Properties predicted by machine learning (not first-principles results):

Calculations on the (100) surface of TbNbGe (P4/nmm) with an ML model of the study of adsorption in HSE06+D4 (starting from r2SCAN's structures) yield a NH3 adsorption energy (HSE06+D4) of -1.5 eV.

With ML-RPBE, we obtain for the (100) surface of SnInPb (F-43m) a DFT (RPBE) adsorption energy for C* of 4.4 eV.